Formula; Space group; Functional; Result
P6_3/mmc Ti(0001)/P4/mmm NbIr(101); -; ML-r2SCAN+rVV10; work function of the film minus that of the substrate 0.28 eV
triclinic C12H12Cl2N2Ge; P-1; ML-r2SCAN+rVV10; C12 8 GPa
orthorhombic Zr2Ni5Rh; Amm2; ML-DFT (r2SCAN); total magnetic moment per atom 0.050 μB/atom
tetragonal Ba3MgF8; I4/mmm; ML-DFT (r2SCAN); hole mass parallel to the c-axis 6.5 m0